Approximate values: calculated results with some random noise added.

System: the C–vacancy pair moving on the O sublattice in zircon-type HfSiO4 (-2 charge state) (remark: At the highest saddle the closed shell isn't the lowest electronic state); functional: approximate r2SCAN meta-GGA; top of the highest hop in which the guest moves: about 3.83 eV.
The approximate r2SCAN meta-GGA data give the top of the highest hop in which the guest moves for the Mn–vacancy pair moving on the Ni sublattice in Ni as about 1.0 eV.
Next is the Be–vacancy pair moving on the Al sublattice in AlAs (-4 charge state) (remark: The guest and the vacancy have formal charges of one sign, so they may repel, and be kept together only by the definition), where approximate r2SCAN meta-GGA puts the top of the highest hop in which the guest moves at 1.88 eV.
As for the N–vacancy pair moving on the S sublattice in bulk 2H-WS2 (+1 charge state), the top of the highest hop in which the guest moves with approximate HSE06 hybrid DFT comes out at 3.7 eV.
For the W–vacancy pair moving on the Au sublattice in Au, approximate r2SCAN meta-GGA gives the top of the highest hop in which the guest moves as 2.04 eV.
The top of the highest hop in which the guest moves that approximate r2SCAN meta-GGA assigns to the Cu–vacancy pair moving on the Zn sublattice in ZnSe (-2 charge state, unpaired electrons: 1) is about 0.44 eV.
The top of the highest hop in which the guest moves that approximate r2SCAN meta-GGA assigns to the Ga–vacancy pair moving on the Mg sublattice in MgO (-1 charge state) is 1.86 eV.
For the Ga–vacancy pair moving on the In sublattice in InP (-3 charge state), we find the approximate r2SCAN meta-GGA top of the highest hop in which the guest moves to be 2.11 eV.
The approximate r2SCAN meta-GGA result for the top of the highest hop in which the guest moves of the Mg–vacancy pair moving on the Pt sublattice in Pt is about 1.28 eV.
Property: top of the highest hop in which the guest moves; system: the Ni–vacancy pair moving on the Mg sublattice in MgO (-2 charge state, unpaired electrons: 2); approximate r2SCAN meta-GGA value: about 2.20 eV.
The top of the highest hop in which the guest moves that approximate r2SCAN meta-GGA assigns to the Cu–vacancy pair moving on the Zn sublattice in ZnTe (-3 charge state) (remark: The guest and the vacancy have formal charges of one sign, so they may repel, and be kept together only by the definition) is 1.00 eV.
At the approximate r2SCAN meta-GGA level, the top of the highest hop in which the guest moves for the C–vacancy pair moving on the Si sublattice in Si (-1 charge state, unpaired electrons: 1) is about 2.42 eV.
When the Li–vacancy pair moving on the Be sublattice in wurtzite BeO (-3 charge state) (remark: The guest and the vacancy have formal charges of one sign, so they may repel, and be kept together only by the definition) is treated with approximate HSE06 hybrid DFT, the top of the highest hop in which the guest moves is about 0.86 eV.
The approximate HSE06 hybrid DFT data give the top of the highest hop in which the guest moves for Be migration by the vacancy mechanism in GaN (P63mc, wurtzite, on Ga's site, paired with a vacancy of Ga, charge -4) (remark: The guest and the vacancy have formal charges of one sign, so they may repel, and be kept together only by the definition) as 2.06 eV.
Note that the approximate r2SCAN meta-GGA top of the highest hop in which the guest moves for the Sn–vacancy pair moving on the W sublattice in W is 0.7 eV.
The approximate HSE06 hybrid DFT number for the top of the highest hop in which the guest moves of C migration by the vacancy mechanism in LiTaO3 (R3c, rhombohedral, on O's site, paired with a vacancy of O, charge 0) (remark: The lowest form's or the saddle's largest moves, in the smaller cell and then in HSE06, add up to over 0.8 Å, so HSE06's value is less sure) is 2.27 eV.
